The following values are all machine-learning estimates of the named functional's results, rather than calculations or measurements. Some random noise has been added.

The ML-HSE06 prediction for the interstitial detachment energy (cost of moving the added interstitial far from the cluster, all species neutral) of the complex formed when the Pt interstitial joins a cluster of one C substituted next to a vacancy in Si (Fd-3m) is about 5.7 eV.
The predicted dopant segregation energy for the S_i defect at the interface of Si(110) with an overlayer of NbGe2 (remark: an idealized interface), using ML-r2SCAN, is about -2.62 eV.
Note on SiGe with the Na-on-Ge substitution sitting right next to substitutional Ga on the Si site (remark: all defects neutral): defect-defect binding energy with ML-HSE06 is about 0.9 eV.
For the Si monovacancy adjacent to Br on the Ge sublattice in SiGe (F-43m), the ML-HSE06 defect-pair binding energy (all species neutral, positive for attraction) is about 2.8 eV.
[ML-HSE06] The binding energy (energy released when two neutral defects form a neutral pair) for an extra B atom between lattice sites adjacent to Ag substituting for Ga in zinc-blende GaSb is 2.2 eV.
ML-r2SCAN puts the interface segregation energy for an extra Hf atom between lattice sites placed at the LaGe-on-Ge(110) interface (remark: an idealized interface) at -3.0 eV.
